Machine-learning estimates for known or invented materials (not simulated directly).

ML-r2SCAN+U run on Bi₂CoMnO₆ (bismuth cobalt manganese oxide) in C2/c finished: mean electron mass = 0.72 electron masses
ML-r2SCAN+U run on HoAl₂F₉ (holmium aluminum fluoride) in P-3m1 finished: mean electron mass = 0.61 electron masses
ML-r2SCAN+rVV10 run on NaRb₃Tl₂Br₆ (sodium rubidium thallium bromide) in C2/m finished: mean electron mass = 0.57 electron masses
ML-r2SCAN+rVV10 run on CsScSnBr6 in P312 finished: mean electron mass = 16.1 electron masses
ML-DFT (r2SCAN) run on Ra₂AgF₈ (radium silver fluoride) in Immm finished: mean electron mass = 9.7 electron masses
ML-r2SCAN+rVV10 run on LaScH₄Br₆ in Pmc2₁ finished: mean electron mass = 18.2 electron masses
ML-r2SCAN+U run on CsRbWF₆ (cesium rubidium tungsten fluoride) in P-31c finished: mean electron mass = 25.8 electron masses
ML-DFT (r2SCAN) run on SrCuMo₂O₈ (strontium copper molybdenum oxide) in P-1 finished: mean electron mass = 17.1 electron masses
ML-r2SCAN+U+rVV10 run on CsMgFeI₆ (cesium magnesium iron iodide) in P1 finished: mean electron mass = 16.1 electron masses
ML-r2SCAN+U run on Rb₃PuF₆ (rubidium plutonium fluoride) in P2₁/c finished: mean electron mass = 7.9 electron masses
ML-r2SCAN+rVV10 run on (SF6)(F2) in C2/m finished: mean electron mass = 5.3 electron masses
ML-r2SCAN+rVV10 run on LiZn₃InS₅ (lithium zinc indium sulfide) in I-4 finished: mean electron mass = 0.245 electron masses
ML-r2SCAN+rVV10 run on C12H24CuN10F8 in P-1 finished: mean electron mass = 31 electron masses
ML-r2SCAN+rVV10 run on Cs₂Rb₄Ba₂C₄N₄O₁₅ in P-1 finished: mean electron mass = 9.0 electron masses
ML-r2SCAN+U run on Co(SO₄)F in P-1 finished: mean electron mass = 10.6 electron masses
ML-DFT (r2SCAN) run on NaBaBS₃ in C2/m finished: mean electron mass = 0.95 electron masses